Learned estimates of DFT results for real and hypothetical materials (not calculations).

Q: What does ML-r²SCAN give for orthorhombic CaIn₂Sn in Pmma?
A: The cohesive energy is 2.9 eV/atom.

Q: What does ML-r²SCAN give for hexagonal ThGa₃ in P6₃/mmc?
A: The cohesive energy is 4.2 eV/atom.

Task: estimate the ML-r2SCAN+rVV10 result for orthorhombic Rb₂NbS₂Cl₄ in Fmmm.
Answer: cohesive energy 3.9 eV/atom

Q: What does ML-r²SCAN give for BaRuPb4 in Pmma?
A: The cohesive energy is 3.4 eV/atom.

Q: What does ML-r²SCAN give for orthorhombic AlCu₅ in Cmmm?
A: The cohesive energy is 4.0 eV/atom.

Q: What does ML-r²SCAN give for cubic Zr₃Pd₃Sb₄ in I4̄3d?
A: The cohesive energy is 4.7 eV/atom.

Task: estimate the ML-r2SCAN+rVV10 result for monoclinic Cs₄(Se₂)(SeH)₂ in C2/m.
Answer: cohesive energy 2.8 eV/atom

Task: estimate the ML-r2SCAN+rVV10 result for PbSnS2 in P21/c.
Answer: cohesive energy 3.8 eV/atom

Q: What does ML-r2SCAN+rVV10 give for Mg4NiBi2Te7 in P-3m1?
A: The cohesive energy is 3.1 eV/atom.

Q: What does ML-r²SCAN give for tetragonal Ca₁₄Cr₃Ag₇Ir₈ in I4/mmm?
A: The cohesive energy is 4.0 eV/atom.

Task: estimate the ML-r²SCAN result for orthorhombic Ba₄La₂Mg₆N₃ in Imm2.
Answer: cohesive energy 3.2 eV/atom

Task: estimate the ML-r²SCAN result for orthorhombic ZrGa₅HgBi in Cmcm.
Answer: cohesive energy 3.0 eV/atom

Task: estimate the ML-r²SCAN result for tetragonal PtGa₅ in I4/mcm.
Answer: cohesive energy 3.6 eV/atom

Task: estimate the ML-r²SCAN result for trigonal Co₂AlSi₂ in P3m1.
Answer: cohesive energy 4.9 eV/atom

Q: What does ML-r²SCAN give for trigonal Ni₂Pt₃Ru in P3̄m1?
A: The cohesive energy is 5.5 eV/atom.

Q: What does ML-r²SCAN give for monoclinic TlHgB₅O₁₀ in P2₁/c?
A: The cohesive energy is 5.7 eV/atom.

Q: What does ML-r²SCAN give for orthorhombic Mg₂ZnGa₂Rh in Pmc2₁?
A: The cohesive energy is 3.0 eV/atom.

Q: What does ML-r²SCAN give for hexagonal CaRh₃Sn₂ in P6/mmm?
A: The cohesive energy is 4.7 eV/atom.

Q: What does ML-r2SCAN+rVV10 give for monoclinic Na₂YSbTe₄ in P2/m?
A: The cohesive energy is 3.5 eV/atom.

Q: What does ML-r²SCAN give for Sr9Ca3Zn8Ga4 in Immm?
A: The cohesive energy is 2.2 eV/atom.

Q: What does ML-r²SCAN give for trigonal Sc₆C₃Ru₂HF in P3m1?
A: The cohesive energy is 5.9 eV/atom.

Task: estimate the ML-r²SCAN result for triclinic Y₄Be₂Ge₉ in P1.
Answer: cohesive energy 4.5 eV/atom

Q: What does ML-r2SCAN+rVV10 give for trigonal RbTi₆B₁₀Sb₂ in P3̄m1?
A: The cohesive energy is 6.1 eV/atom.

Q: What does ML-r²SCAN give for KH3P2O6 in P-1?
A: The cohesive energy is 4.5 eV/atom.